At the ML-DFT-r2SCAN level, CdAu2F8 [P4/mcc] shows an electronic permittivity of 2.78. According to ML-DFT-r2SCAN, H12Pt11C11S2 [P1] has an electronic permittivity by r2SCAN of 10.5. At the ML-DFT-r2SCAN level, ordered MgSe$_{0.5}$S$_{0.5}$ [P2$_1$/c] shows an electronic permittivity of 4.38. At the ML-DFT-HSE06 level, Hg7H12Br2 [P-1] shows an electronic permittivity of 4.96. At the ML-r2SCAN and HSE06 level, Sr$_2$OCl$_2$ [Fddd] shows an electronic permittivity of 2.80. At the ML-DFT-HSE06 level, LaMnPO [P4/nmm] shows an electronic permittivity of 7.86. According to ML-DFT-r2SCAN, RaMg$_2$O$_3$ (radium magnesium oxide) [P$\bar{3}$m1] has an electronic permittivity by r2SCAN of 3.94. At the ML-DFT-HSE06 level, Rb$_6$Al$_4$Sb$_{20}$S$_{35}$ [P1] shows an electronic permittivity of 6.49.